Estimates, from a fitted model

Columns: ML-estimated thermal conductivity κ [W/(cm K)]; ML-estimated melting point [kelvin]; ML-estimated atomic volume [Å³ per atom]; ML-estimated formation enthalpy [eV/atom]; ML-estimated highest phonon frequency [cm⁻¹]
LiY0.4Sm0.6F4 0.035, 1100, 12.24, -4.04, 480
Br2Se4N 0.009, 410, 27.7, 0.10, 840
AgIn2NaSe4 0.010, 1100, 27.7, -0.69, 230
LaSbSe2S 0.009, 1300, 26.6, -1.31, 260
YbCe2O5 0.042, 2600, 14.79, -3.78, 580
Nd2Ge2O7 0.022, 1700, 13.26, -2.90, 840
P2PtS6 0.08, 840, 21.6, -0.31, 550
Eu0.5La0.5Si 0.053, 1700, 25.2, -0.77, 320
AlNaS2 0.032, 1300, 22.0, -1.47, 480
Sm3Al5O12 0.08, 2200, 11.13, -3.65, 860
Zn0.8Sr0.2F2 0.018, 1200, 12.50, -2.97, 520
FeVS4 0.048, 1200, 17.58, -0.72, 450
SnPbSe2 0.010, 1200, 27.7, -0.46, 67
Cd0.8Sr0.2F2 0.015, 1300, 13.51, -2.79, 390
Cu3NbS3.69Se0.31 0.032, 1400, 20.4, -0.70, 430
Cs2HfZn2F10 0.012, 1100, 16.36, -3.28, 570
Bi7Co12Tb2 0.034, 1300, 16.91, -0.11, 270
SnY 0.22, 1900, 27.0, -0.87, 170
SnInTe3 0.0056, 830, 32.9, -0.28, 200
Fe2Zn4SiTeO12 0.031, 1400, 11.30, -1.88, 870
BaIn2GeWS8 0.008, 1300, 24.4, -0.96, 450
LiTl3Te2 0.0050, 770, 29.9, -0.46, 230
Pb4TlMn2GdSe8 0.0052, 1200, 26.7, -0.79, 190
NdCu1.06As1.9Bi0.1 (P4/nmm) 0.12, 1400, 19.94, -0.88, 210
Tm2NiAs1.5Bi0.5 0.016, 1800, 21.1, -1.17, 230
Mn0.85Cu0.15PtGe (Pnma) 0.057, 1200, 15.36, -0.44, 270
CoCl3 0.019, 520, 21.5, -0.87, 380
SnGaRbS4 0.012, 1000, 28.1, -0.95, 410
CsYW2O8 (C2/c) 0.026, 1600, 13.92, -2.71, 920
InNaF4 0.029, 1100, 12.60, -2.87, 460
Be0.77Zn0.23O 0.26, 2100, 7.90, -2.83, 900
EuSe3 (P-421m) 0.016, 1100, 25.3, -1.23, 240